Compound & Symmetry & System & Theory & Remark & Defect formation energy at mid-gap [eV] \\
\hline
LiBO$_2$ & I$\bar{4}$2d, no. 122 & $\mathrm{Eu_{Li}}$, at the chemical potential limit most favorable to the defect & ML-r²SCAN with HSE06 band edges & further charges may be stable & 3.47 \\
SnSi$_2$O$_5$ & P2$_1$/c, no. 14 & $\mathrm{N_{Si}}$, at the chemical potential limit most favorable to the defect & ML-r²SCAN with HSE06 band edges & further charges may be stable & 4.94 \\